Machine-learning estimates, not calculations

At the ML-predicted r²SCAN+rVV10 level, a film of rhombohedral PdCoO₂(01-12) on orthorhombic Pd₂B(101) shows an interfacial work of separation of 1.9 J/m². At the ML-predicted r²SCAN+rVV10 level, the Zr(0001)–MgTiO₃(10−14) interface (remark: this method failed a lab check: a work of adhesion's change between two substrates) shows an interfacial work of separation of 2.1 J/m². At the ML-predicted r²SCAN+rVV10 level, a film of hexagonal SrPd₅(11-21) on antiperovskite Ti₃AlN(110) shows an interfacial work of separation of 4.5 J/m². According to ML-predicted r²SCAN+rVV10, I4/mmm OsAl2(001) on F-43m ZnS(110) has an interfacial work of separation of 1.2 J/m². According to ML-predicted r²SCAN+rVV10, a film of L12 ThRh₃(111) on hexagonal Ti₂AlC(0001) has an interfacial work of separation of 4.5 J/m². At the ML-predicted r²SCAN+rVV10 level, a film of loellingite FeAs₂(101) on orthorhombic BaTiO₃(100) shows an interfacial work of separation of 1.2 J/m². At the ML-predicted r²SCAN+rVV10 level, a film of monoclinic MoO₂(010) on hexagonal ScB₂(0001) shows an interfacial work of separation of 4.1 J/m². At the ML-predicted r²SCAN+rVV10 level, a film of trigonal Ni₂In₃(10-10) on AlB2-type YSi₂(11-20) shows an interfacial work of separation of 2.1 J/m².